ZrSrO3 [#2], Zr(i), defect formation energy minimized over growth conditions / ML-r2SCAN with HSE06 band edges (remark: further charges may be stable) / formation energy with Fermi level in mid gap -1.17 eV
Bi6ZnHf3Sr8 [#22] / ML-HSE06 / predicted band gap 0.00 eV
KCuO2(110) (Cmcm)/ZrS2(0001) (P-3m1) / ML-r2SCAN+rVV10 (remark: this method failed a lab check) / work of separation 0.29 J/m²
ordered In0.75Al0.25Sb [#215], Te(Sb), defect formation energy minimized over growth conditions / ML-r2SCAN+rVV10 with HSE06 band edges (remark: further charges may be stable) / formation energy with Fermi level in mid gap 0.31 eV
BaZn2TeIrPbO10 [#2] / ML-r2SCAN+rVV10 / formation energy -1.52 eV per atom
a-Si0.77H0.18N0.05 (ρ = 2.060 g/cm³) / ML-r2SCAN+rVV10 (remark: a learned potential made the glass) / Young's modulus 85 GPa
Rh6Cu10Co9In5 [#164] / ML-r2SCAN / predicted band gap 0.00 eV
YAg(100) (Pm-3m)/AuSn(0001) (P6_3/mmc) / ML-r2SCAN+rVV10 (remark: this method failed a lab check) / work of separation 3.22 J/m²
amorphous Ga27As17Si11Se45 / ML-r2SCAN+D3 (remark: a learned potential made the glass) / predicted gap without tail states 1.89 eV
Ta3Zn5 [C2] / ML-r2SCAN / formation energy -0.05 eV per atom
AuGaS2 [#33] / ML-HSE06 / predicted band gap 2.26 eV
Al2CTe(1 0 2) slab [#122] / ML-r2SCAN / ionization energy 4.85 eV
Ru2Cs3Fr3F12 [#14] / ML-r2SCAN / hole mass 48 m_e
NiCo9TbGeH7 [#189] / ML-r2SCAN+rVV10 / shear modulus 82 GPa
CdLaB5O10 [#14] / ML-r2SCAN / hole mass 11.1 m_e
BiHg3 [Pm-3m], (110) surface / ML-RPBE / adsorption energy of N by RPBE 2.30 eV